Approximate values from a learned model (not simulated directly)

With ML-r2SCAN+rVV10 with HSE06 band edges, we obtain for P63/mmc Ti2AlC(0001) on Fd-3m CoAl2O4(110), fit 2 (remark: this method failed a lab check) an electron Schottky barrier of 2.5 eV.

With ML-r2SCAN+rVV10 with HSE06 band edges, we obtain for Ta$_2$C(0001) (P-3m1) deposited on MgMoO$_4$(110) (C2/m) (remark: this method failed a lab check) an electron Schottky barrier of 0.9 eV.

With ML-r2SCAN+rVV10 with HSE06 band edges, we obtain for Pbcn Mo2C(010) on Fddd Sc2Te3(001) (remark: this method failed a lab check) an electron Schottky barrier of 0.2 eV.

With ML-r2SCAN+rVV10 with HSE06 band edges, we obtain for ZrS(001) (P4/nmm) deposited on In$_2$O$_3$(110) (Ia-3) (remark: this method failed a lab check) an electron Schottky barrier of -0.5 eV.

With ML-r2SCAN+rVV10 with HSE06 band edges, we obtain for YbPd(111) (Pm-3m) deposited on ZnAl$_2$S$_4$(110) (Fd-3m) (remark: this method failed a lab check) an electron Schottky barrier of 0.8 eV.

Calculations on Ni$_3$P(110) (I-4) deposited on SrTiO$_3$(100) (Pm-3m) with ML-r2SCAN+rVV10 with HSE06 band edges (remark: this method failed a lab check) yield an electron Schottky barrier of 0.4 eV.

Calculations on Ta(110) (Im-3m) deposited on MgWO$_4$(11-1) (P2/c) with ML-r2SCAN+rVV10 with HSE06 band edges (remark: this method failed a lab check) yield an electron Schottky barrier of 0.5 eV.

With ML-r2SCAN+rVV10 with HSE06 band edges, we obtain for ZrSiSe(001) (P4/nmm) deposited on CaP(10-10) (P-62m) (remark: this method failed a lab check) an electron Schottky barrier of 0.7 eV.